TiCuO3 (titanium copper oxide) (Pm-3m, #221); ML-r²SCAN+U+rVV10; formation energy: -2.09 eV per atom
NiN2O2F4 (P-1, #2); ML-r²SCAN+rVV10; formation energy: -1.10 eV per atom
Y2Mn2O5 (yttrium manganese oxide) (Cm, #8); ML-r2SCAN; formation energy: -2.94 eV per atom
Th3Co3Sb4 (thorium cobalt antimonide) (I-43d, #220); ML-r2SCAN; formation energy: -0.70 eV per atom
K2SClF5 (P21/c, #14); ML-r2SCAN; formation energy: -2.16 eV per atom
Hf-Pd-Zn compound Hf2Pd3Zn4 (P4/nmm, #129); ML-r2SCAN; formation energy: -0.50 eV per atom
Ba-Rh-Bi compound Ba4RhBi (C2/c, #15); ML-r2SCAN; formation energy: -0.57 eV per atom
MnPt5Sb (manganese platinum antimonide) (P4/mmm, #123); ML-r2SCAN; formation energy: -0.44 eV per atom
K-Co-Pt compound KCo2Pt2 (I4/mcm, #140); ML-r²SCAN+rVV10; formation energy: 0.04 eV per atom
C2H8INS (P21/c); ML-r²SCAN+rVV10; formation energy: -0.26 eV per atom
Zn-Pd-Pt-In compound ZnPdPtIn (P-3m1, #164); ML-r2SCAN; formation energy: -0.50 eV per atom
AsF3 (R3m, #160); ML-HSE06+D3; formation energy: -2.15 eV per atom